Hg3S2Se4Zn3 (I-42d) was studied in ML-r²SCAN+rVV10, where its net magnetic moment equals 0.00 μB per atom.

Ca2CoF8Sn (P2/m) was studied in ML-r²SCAN+U, where its Young's modulus equals 63 GPa.

Within ML-r2SCAN meta-GGA, HgRu6Ta (Cmmm) is found to have a permittivity at 633 nm (ε1) of -7.

Within ML-r2SCAN meta-GGA, Zr2Ni9Ti (P4/mmm) is found to have a spin polarisation at Fermi level of -12 %.

AsMnSc2 (P21/m) was studied in ML-r2SCAN meta-GGA, where its interband ε2 (0.5 eV) equals 34.

Within ML-r²SCAN+rVV10, O5SY6 (C2/m) is found to have a longitudinal sound speed of 6.4 km/s.

Within ML-r2SCAN meta-GGA, Au3Co2Zr3 (P-62m) is found to have a plasmonic quality −ε1/ε2 at 633 nm of 0.0.

Li2Se3Zr (C2/m) was studied in ML-r²SCAN + spin-orbit coupling, where its valence spin splitting coefficient α equals 0.000 eV Å.

Ca3Ge4Ru2 (P-1) was studied in ML-r2SCAN meta-GGA, where its unscreened plasma energy of free electrons equals 2.5 eV.

Within ML-r2SCAN meta-GGA, Al3PdSr (I4mm) is found to have a Poisson ratio of 0.28.

Rb2RhF6 (P-3m1) was studied in ML-r2SCAN meta-GGA, where its electron density of states mass equals 13 m_e.

Within ML-r²SCAN+U, Co3In2O11Si2 (P1) is found to have a vibrational free energy (600 K) of -23 meV/atom.